ML-r2SCAN+U+rVV10 predicts that Fe(OH)Cl in #62 has a vibrational free energy at 298 K of 80 meV atom⁻¹.

ML-r2SCAN+U gives CrGa2AgSn2O9 in #36 a vibrational free energy at 298 K of 41 meV atom⁻¹.

ML-DFT (r2SCAN) predicts that Ag2Mg2P3O9N in #198 has a vibrational free energy at 298 K of 61 meV atom⁻¹.

ML-r2SCAN+U predicts that Sr2ScVO6 in R3 has a vibrational free energy at 298 K of 29 meV atom⁻¹.